ML estimates for real and hypothetical materials

We ran ML-r2SCAN+rVV10 on a cubic CuI (110)/NdNbO4 (010) junction (remark: this method failed a lab check) and found that its interface separation energy is 0.3 J m⁻².
When the (101) Au5 Bi3 Os1 Sb6 Sc3 surface (P4/mmm) is calculated with an ML model of the study of adsorption in HSE06 (starting from r2SCAN's structures), the COOH adsorption energy (HSE06) is -1.4 eV.
We ran ML-r2SCAN+rVV10 on Ir (111) in contact with NiSi2 (110) (fluorite structure) (remark: this method failed a lab check) and found that its work of interfacial separation per unit area is 4.4 J m⁻².
We ran ML-r2SCAN+rVV10 with HSE06 band edges on monolayer MoSe2 on Hf(0001) (remark: this method failed a lab check) and found that its n-type barrier height is 0.8 eV.
When BaAlCuO2(BO3) (P4bm) is calculated with ML-r2SCAN and HSE06, the total (electronic + ionic) dielectric constant is 9.
When the (001) B1 C1 Co1 Hf1 surface (P4/nmm) is calculated with ML-r²SCAN, the r2SCAN E_ad(NH3) is -1.0 eV.
We ran ML-DD-RSH-CAM with spin-orbit coupling on ordered Mg0.25Cd0.75Se (Amm2) and found that its predicted band gap is 2.5 eV.
When Ba5 Pt2 Y1 (Immm) is calculated with ML-r²SCAN, the ΔH_f is -0.5 eV atom⁻¹.
We ran ML-r2SCAN+rVV10 on a NbP (001)/hexagonal MoTe2 (0001) junction (remark: this method failed a lab check) and found that its interface separation energy is 1.7 J m⁻².
We ran ML-RPBE on the (001) O2 Pd5 Sn1 surface (I4/mmm) and found that its E_ad of H using RPBE is -0.5 eV.
When K2Sc3Te3Mo3O3 (Pnma) is calculated with ML-r2SCAN+rVV10, the shear modulus G is 32 GPa.
When Zn2Ge3O8 (P63mc) is calculated with ML-HSE06, on the structure from r2SCANh, the ion-clamped dielectric constant from the HSE06 hybrid functional is 3.6.
We ran ML-r2SCAN with HSE06 band edges on the point defect Gd_i in Ba1 Gd1 H1 Sn1 (P3m1) (remark: further charges may be stable) and found that its charge-state transition level (1+/0) referenced to the VBM is 0.6 eV.
We ran ML-r2SCAN, quasi-harmonic to first order on Lu2Sr2O7 (Imma) and found that its r²SCAN orientation-averaged coefficient of linear thermal expansion at room temperature is 10 ppm/°C.
When ZnInSb2 (P63mc) is calculated with ML-r2SCAN+rVV10, the predicted band gap is 0.0 eV.
When Ag1 In1 Li1 S4 Tl1 (I-4) is calculated with ML-r²SCAN, the effective mass of electrons is 0.22 mₑ.